* NiPt2Pd2 (space group P-3m1): ML-r2SCAN 650 nm reflectance 73.0 %
* orthorhombic Pd7Zn8YCa8 (space group Immm): ML-r2SCAN −ε_1/ε_2 at 633 nm 1.02